Output of a DFT surrogate for materials that may not exist (not simulated directly)

orthorhombic SiN$_2$ in Pbam, T = 300 K by ML-r²SCAN+rVV10 → four-phonon percentage of the total scattering rate of heat-carrying phonons 1.95